A fitted model's guesses for possibly hypothetical materials (not simulated directly).

ML-r²SCAN+rVV10 run on Bi(0001) on LaGaO3(120) (orthorhombic perovskite structure) (remark: this method failed a lab check) finished: W_sep = 0.38 J/m^2
ML-r²SCAN run on Al2Hf2S7 [P21], (10-1) surface plane, from the bulk band edges finished: VBM depth below vacuum = 6.58 eV